alpha-elemental chromium, dilute-limit Mn incorporation; ML-r²SCAN; heat of solution with respect to the pure elemental solute: 0.26 eV